Within ML-r2SCAN, Cu6Zn8Ge [R-3] is found to have an unscreened intraband plasma energy of 6.0 eV. In₂Sn₂Sr [I4/mmm, #139] was studied in ML-r2SCAN, where its unscreened intraband plasma energy equals 5.7 eV. Within ML-r2SCAN, InMoNb₂ [P4/nmm, #129] is found to have an unscreened intraband plasma energy of 3.8 eV. Within ML-r2SCAN, AlNb₂Ni₃ [P6₃/mmc, #194] is found to have an unscreened intraband plasma energy of 3.3 eV. Within ML-r2SCAN, La₇Pt₉Rh₄Y [P422, #89] is found to have an unscreened intraband plasma energy of 2.8 eV. Within ML-r2SCAN, Au₆Ca₃CuFe₄Ge₂Sn₃ [P-4m2, #115] is found to have an unscreened intraband plasma energy of 3.2 eV. Within ML-r2SCAN, Y3TiPd4 [P4/mmm] is found to have an unscreened intraband plasma energy of 4.4 eV. CuIr₂NiRh₂ [P4₂/mmc, #131] was studied in ML-r2SCAN, where its unscreened intraband plasma energy equals 5.6 eV. Ba₅C₂Ca₂N₂Ti₂ [Cc, #9] was studied in ML-r2SCAN+rVV10, where its unscreened intraband plasma energy equals 1.5 eV. Au₃C₃Nb₄SnY₂ [Amm2, #38] was studied in ML-r2SCAN, where its unscreened intraband plasma energy equals 3.0 eV. Al₂Mg₄Sc₃ [C2/m, #12] was studied in ML-r2SCAN, where its unscreened intraband plasma energy equals 3.4 eV. Within ML-r2SCAN, CuGa₂Y₂ [Immm, #71] is found to have an unscreened intraband plasma energy of 3.5 eV. Within ML-r2SCAN, CoCu₄Nd₂Si₂ [I4/mmm, #139] is found to have an unscreened intraband plasma energy of 3.2 eV. Within ML-r2SCAN, Y2Pd3ZnCr4 [P-4m2] is found to have an unscreened intraband plasma energy of 2.9 eV. BeNi₂P₂ [I4/mmm, #139] was studied in ML-r2SCAN, where its unscreened intraband plasma energy equals 5.4 eV. AgIn₄Sr₅ [P4/mmm, #123] was studied in ML-r2SCAN, where its unscreened intraband plasma energy equals 4.8 eV. Within ML-r2SCAN, Ag₂Sc₆Zn₁₃Zr [P4/mmm, #123] is found to have an unscreened intraband plasma energy of 3.1 eV. Au₂RhZr₃ [Cmmm, #65] was studied in ML-r2SCAN, where its unscreened intraband plasma energy equals 4.9 eV. Within ML-r2SCAN, MgNi₂Zr₂ [P4/mbm, #127] is found to have an unscreened intraband plasma energy of 3.3 eV. Within ML-r2SCAN, V4Ta3Al [R3m] is found to have an unscreened intraband plasma energy of 2.8 eV. Within ML-r2SCAN, H₁₀Ti₆Zn₅Zr₄ [C2/c, #15] is found to have an unscreened intraband plasma energy of 1.7 eV. Within ML-r2SCAN, AgLa₂Mg₄Mn [Amm2, #38] is found to have an unscreened intraband plasma energy of 2.5 eV. AuGe₂Ir [Pmc2₁, #26] was studied in ML-r2SCAN, where its unscreened intraband plasma energy equals 3.8 eV. SnHf3In4 [P4/mmm] was studied in ML-r2SCAN, where its unscreened intraband plasma energy equals 4.7 eV. Within ML-r2SCAN, InN₂ScTi₄ [P-6m2, #187] is found to have an unscreened intraband plasma energy of 2.8 eV. FeIrPtSc [F-43m, #216] was studied in ML-r2SCAN, where its unscreened intraband plasma energy equals 4.8 eV. La3Pd4Al7 [Pm] was studied in ML-r2SCAN, where its unscreened intraband plasma energy equals 2.9 eV. AuNi₂Pt₈ [C2/m, #12] was studied in ML-r2SCAN, where its unscreened intraband plasma energy equals 4.1 eV. Ba₃Cu₄Si₄ [I-43m, #217] was studied in ML-r2SCAN, where its unscreened intraband plasma energy equals 2.8 eV. Within ML-r2SCAN, Mo₄YZn₃ [P4/mmm, #123] is found to have an unscreened intraband plasma energy of 3.8 eV. Ca₁₆Co₃Cu₂Ga [Cm, #8] was studied in ML-r2SCAN, where its unscreened intraband plasma energy equals 1.7 eV. Within ML-r2SCAN, Bi₂ScZr₂ [C2/m, #12] is found to have an unscreened intraband plasma energy of 2.2 eV.